crystal, symmetry, system, functional, remark, result
bilayer ZrTiS4, -, -, ML-r²SCAN+rVV10, this method failed a lab check, separation energy per unit area 0.296 J/m2
Os (osmium), No. 229, dilute Co dopant, ML-DFT (r2SCAN), -, enthalpy of dissolution of the solute from its elemental form 0.58 eV